Machine-learning estimates, not calculations

surrogate HSE06 predicts that a vacancy of C next to interstitial K in C in Fd-3m (remark: shallow levels aren't counted) has a (0/-) thermodynamic transition level above the valence band edge of 2.46 eV.

estimated HSE06 predicts that interstitial Be next to interstitial vanadium (V, which isn't a vacancy) in wurtzite GaN in P63mc (remark: shallow levels aren't counted) has a (3+/2+) thermodynamic transition level above the valence band edge of 1.78 eV.

estimated HSE06 predicts that Cl on O's site next to Nb on Ti's site in rutile TiO2 in P42/mnm (remark: shallow levels aren't counted) has a (4+/2+) thermodynamic transition level above the valence band edge of 0.41 eV.

surrogate HSE06 gives Ni on Ca's site next to interstitial H in CaF2 in Fm-3m (remark: shallow levels aren't counted) a (+/-) thermodynamic transition level above the valence band edge of 5.51 eV.

ML-predicted HSE06 predicts that a Ca–Be defect pair (Ca$_\text{B}$–Be$_\text{B}$) in boron nitride in F$\bar{4}$3m, no. 216 (remark: shallow levels aren't counted) has a (0/-) thermodynamic transition level above the valence band edge of 1.25 eV.

estimated HSE06 predicts that Cl on O's site next to interstitial Li in monoclinic ZrO2 in P21/c (remark: shallow levels aren't counted) has a (2+/+) thermodynamic transition level above the valence band edge of 4.66 eV.

surrogate HSE06 predicts that Si on O's site next to W on Hf's site in monoclinic HfO2 in P21/c (remark: shallow levels aren't counted) has a (0/-) thermodynamic transition level above the valence band edge of 3.64 eV.

ML-predicted HSE06 gives a Mn–Pd defect pair (Mn$_\text{i}$–Pd$_\text{Si}$) in diamond cubic silicon in Fd$\bar{3}$m, no. 227 (remark: shallow levels aren't counted) a (+/0) thermodynamic transition level above the valence band edge of 0.69 eV.

ML-predicted HSE06 predicts that interstitial Cr next to interstitial O in β-Ga2O3 in C2/m (remark: shallow levels aren't counted) has a (2+/+) thermodynamic transition level above the valence band edge of 2.01 eV.

ML-HSE06 gives Mg on Si's site next to Te on Si's site in 4H-SiC in P63mc (remark: shallow levels aren't counted) a (-/2-) thermodynamic transition level above the valence band edge of 3.03 eV.

estimated HSE06 predicts that a W–C defect pair (W$_\text{La}$–C$_\text{La}$) in A-type lanthana (remark: shallow levels aren't counted) has a (2+/0) thermodynamic transition level above the valence band edge of 3.77 eV.

ML-HSE06 gives a Se–C defect pair (Se$_\text{O}$–C$_\text{Al}$) in corundum (aluminum oxide) (remark: shallow levels aren't counted) a (+/0) thermodynamic transition level above the valence band edge of 4.77 eV.

ML-predicted HSE06 gives a Co–Ba defect pair (Co$_\text{i}$–Ba$_\text{Al}$) in cubic aluminum arsenide (remark: shallow levels aren't counted) a (+/0) thermodynamic transition level above the valence band edge of 0.47 eV.

estimated HSE06 predicts that an Y–Sn defect pair (Y$_\text{Si}$–Sn$_\text{Si}$) in beta-silicon nitride (remark: shallow levels aren't counted) has a (+/0) thermodynamic transition level above the valence band edge of 0.28 eV.

surrogate HSE06 predicts that a W–S defect pair (W$_\text{In}$–S$_\text{As}$) in CuAu-type InGaAs$_2$ (ordered alloy structure) (remark: shallow levels aren't counted) has a (2+/0) thermodynamic transition level above the valence band edge of 0.53 eV.

surrogate HSE06 predicts that the complex formed by an interstitial vanadium atom and substitutional C on the O site in α-quartz silicon dioxide in P3$_2$21, no. 154 (remark: shallow levels aren't counted) has a (4+/3+) thermodynamic transition level above the valence band edge of 0.34 eV.

ML-HSE06 predicts that a Cr–Hf defect pair (Cr$_\text{i}$–Hf$_\text{Sn}$) in rutile stannic oxide in P4$_2$/mnm, no. 136 (remark: shallow levels aren't counted) has a (2+/+) thermodynamic transition level above the valence band edge of 2.36 eV.

ML-predicted HSE06 gives an O–Al defect pair (O$_\text{Si}$–Al$_\text{Si}$) in zinc-blende SiGe in F$\bar{4}$3m, no. 216 (ordered alloy structure) (remark: shallow levels aren't counted) a (0/-) thermodynamic transition level above the valence band edge of 0.62 eV.

ML-estimated HSE06 gives a Ge–C defect pair (Ge$_\text{Cu}$–C$_\text{Cu}$) in cuprite copper(I) oxide (remark: shallow levels aren't counted) a (+/0) thermodynamic transition level above the valence band edge of 0.99 eV.

ML-estimated HSE06 gives a Cr–C defect pair (Cr$_\text{i}$–C$_\text{i}$) in HZO in Pc, no. 7 (ordered alloy structure) (remark: shallow levels aren't counted) a (2-/3-) thermodynamic transition level above the valence band edge of 5.31 eV.

estimated HSE06 gives Te on Ge's site next to a vacancy of Ge in diamond-cubic Ge in Fd-3m (remark: shallow levels aren't counted) a (-/2-) thermodynamic transition level above the valence band edge of 0.43 eV.

ML-HSE06 predicts that a P–Mo defect pair (P$_\text{In}$–Mo$_\text{In}$) in bixbyite indium(III) oxide (remark: shallow levels aren't counted) has a (3+/2+) thermodynamic transition level above the valence band edge of 2.03 eV.

ML-estimated HSE06 predicts that Se on P's site next to Si on Ga's site in zinc-blende GaP in F-43m (remark: shallow levels aren't counted) has a (2+/0) thermodynamic transition level above the valence band edge of 2.01 eV.

ML-predicted HSE06 predicts that a Mn–Si defect pair (Mn$_\text{i}$–Si$_\text{Y}$) in bixbyite yttria (remark: shallow levels aren't counted) has a (+/0) thermodynamic transition level above the valence band edge of 4.35 eV.

ML-HSE06 gives As on B's site next to Nb on B's site in cubic BAs in F-43m (remark: shallow levels aren't counted) a (3+/2+) thermodynamic transition level above the valence band edge of 0.08 eV.

ML-HSE06 gives a Na–C defect pair (Na$_\text{Al}$–C$_\text{N}$) in wurtzite aluminum nitride (remark: shallow levels aren't counted) a (-/2-) thermodynamic transition level above the valence band edge of 2.19 eV.

surrogate HSE06 gives a Hf–Ga defect pair (Hf$_\text{Zr}$–Ga$_\text{Si}$) in zircon (ZrSiO$_4$) (remark: shallow levels aren't counted) a (-/2-) thermodynamic transition level above the valence band edge of 6.44 eV.

ML-predicted HSE06 gives an Y–Ga defect pair (Y$_\text{In}$–Ga$_\text{P}$) in zinc-blende indium(III) phosphide in F$\bar{4}$3m, no. 216 (remark: shallow levels aren't counted) a (-/2-) thermodynamic transition level above the valence band edge of 1.25 eV.

estimated HSE06 predicts that a Mo–Mn defect pair (Mo$_\text{Zn}$–Mn$_\text{Zn}$) in cubic zinc(II) selenide (remark: shallow levels aren't counted) has a (0/-) thermodynamic transition level above the valence band edge of 1.89 eV.

surrogate HSE06 gives a Cr–F defect pair (Cr$_\text{i}$–F$_\text{S}$) in 2H-tungsten disulphide (remark: shallow levels aren't counted) a (+/0) thermodynamic transition level above the valence band edge of 1.23 eV.

ML-HSE06 gives a N–F defect pair (N$_\text{O}$–F$_\text{O}$) in B4 zinc(II) oxide (remark: shallow levels aren't counted) a (+/0) thermodynamic transition level above the valence band edge of 0.9 eV.

ML-HSE06 predicts that a Mo–Cd defect pair (Mo$_\text{Sr}$–Cd$_\text{Ti}$) in antiferrodistortive STO (remark: shallow levels aren't counted) has a (+/0) thermodynamic transition level above the valence band edge of 1.78 eV.